LaAlTeO6 (space group P-6c2, No. 188), aluminum-site lithium, growth conditions most conducive to defect formation | ML-r²SCAN with HSE06 band edges (remark: further charges may be stable) | formation energy with Fermi level in mid gap 1.54 eV
Cd2Ga4SiP4S4 (space group P-4, No. 81), vacancy on the sulfur sublattice, growth conditions most conducive to defect formation | ML-r²SCAN with HSE06 band edges (remark: further charges may be stable) | formation energy with Fermi level in mid gap 1.51 eV
SrSc2TiS6 (space group C2/m), S on Sr's site, in the growth that favours it most | ML-r²SCAN+rVV10 with HSE06 band edges (remark: further charges may be stable) | formation energy with Fermi level in mid gap 1.34 eV
CdZn3Se4 (space group P-43m, No. 215), zinc-site sodium, growth conditions most conducive to defect formation | ML-r²SCAN with HSE06 band edges (remark: further charges may be stable) | formation energy with Fermi level in mid gap 0.54 eV
SrZn2As2 (space group Pnma, No. 62), strontium-site calcium, growth conditions most conducive to defect formation | ML-r²SCAN with HSE06 band edges (remark: further charges may be stable) | formation energy with Fermi level in mid gap 0.05 eV
GdTaO3 (space group Amm2), N on O's site, in the growth that favours it most | ML-r²SCAN with HSE06 band edges (remark: further charges may be stable) | formation energy with Fermi level in mid gap 0.02 eV
SrMoO4 (space group P21/c, No. 14), oxygen-site chlorine, growth conditions most conducive to defect formation | ML-r²SCAN with HSE06 band edges (remark: further charges may be stable) | formation energy with Fermi level in mid gap 0.86 eV
Mg2HgZn2Te5 (space group I-4m2, No. 119), zinc-site ruthenium, growth conditions most conducive to defect formation | ML-r²SCAN+rVV10 with HSE06 band edges (remark: further charges may be stable) | formation energy with Fermi level in mid gap 1.94 eV
CdZn2Se3 (space group Cc, No. 9), zinc-site lithium | an ML model of the study of a defect (r²SCAN+rVV10, against HSE06's band edges, with one trapped carrier's self-interaction removed) (remark: further charges may be stable) | defect's formation energy in mid-gap, under the growth that favours it 0.11 eV
KMgSb (space group P4/nmm, No. 129), magnesium interstitial, growth conditions most conducive to defect formation | ML-r²SCAN+rVV10 with HSE06 band edges (remark: further charges may be stable) | formation energy with Fermi level in mid gap 1.70 eV
CaIn2O4 (space group Fd-3m, No. 227), calcium-site promethium, growth conditions most conducive to defect formation | ML-r²SCAN with HSE06 band edges (remark: further charges may be stable) | formation energy with Fermi level in mid gap -0.94 eV
Al5Sb4P (space group Cmc21, No. 36), vacancy on the phosphorus sublattice, growth conditions most conducive to defect formation | ML-r²SCAN+rVV10 with HSE06 band edges (remark: further charges may be stable) | formation energy with Fermi level in mid gap 2.47 eV